Predictions of a model fitted to DFT for real and hypothetical materials.

Task: estimate the ML-r2SCAN result for hexagonal La3Ce6In4Ir11Os3 (space group #187).
Answer: interband ε2 at 3 eV 19

Q: What does ML-r2SCAN give for tetragonal La2Pd3AgSn4 (space group #115)?
A: The interband ε2 at 3 eV is 9.

Task: estimate the ML-r2SCAN result for rhombohedral TiZrMn4 (space group #160).
Answer: interband ε2 at 3 eV 16

Task: estimate the ML-r2SCAN result for tetragonal Ni4Ta3Pd (space group #82).
Answer: interband ε2 at 3 eV 23

Task: estimate the ML-r2SCAN result for orthorhombic Cs6Gd3Sb14 (space group #69).
Answer: interband ε2 at 3 eV 10

Task: estimate the ML-r2SCAN result for hexagonal RhPtTe (space group #194).
Answer: interband ε2 at 3 eV 13

Task: estimate the ML-r2SCAN result for orthorhombic Sc2Ni3Si4 (space group #64).
Answer: interband ε2 at 3 eV 13

Q: What does ML-r2SCAN give for monoclinic IrGa2Si2 (space group #12)?
A: The interband ε2 at 3 eV is 21.

Task: estimate the ML-r2SCAN result for monoclinic HfZn2Si2 (space group #12).
Answer: interband ε2 at 3 eV 21

Q: What does ML-r2SCAN give for rhombohedral YbNb(BO3)2 (space group #148)?
A: The interband ε2 at 3 eV is 0.68.

Q: What does ML-r2SCAN give for rhombohedral ErCu3Al7 (space group #167)?
A: The interband ε2 at 3 eV is 22.

Q: What does ML-r2SCAN give for YGaPd2As2 (space group Amm2)?
A: The interband ε2 at 3 eV is 13.

Task: estimate the ML-r2SCAN result for orthorhombic TiNi6Zn5 (space group #65).
Answer: interband ε2 at 3 eV 14

Q: What does ML-r2SCAN give for orthorhombic ITiNiAu (space group #38)?
A: The interband ε2 at 3 eV is 13.

Task: estimate the ML-r2SCAN result for Mg8RhGa2 (space group C2/m).
Answer: interband ε2 at 3 eV 12

Q: What does ML-r2SCAN give for monoclinic La8Ag2Zn (space group #12)?
A: The interband ε2 at 3 eV is 8.